Ga₄Zn₃Ca₂ in No. 69 was studied in ML-DFT-r2SCAN, where its optical reflectivity R at 650 nm equals 73.7 %.

Within ML-DFT-r2SCAN, Ir₆WY in No. 123 is found to have a transverse elastic wave velocity vt of 3.01 km s⁻¹.

Within ML-DFT-r2SCAN, IrFe₃V₂ in No. 166 is found to have a transverse elastic wave velocity vt of 2.93 km s⁻¹.

Within ML-r2SCAN+rVV10, Sn₈CdY₂TeSe₁₀ in No. 143 is found to have a minimum lattice thermal conductivity κ_min of 0.402 W/(m K).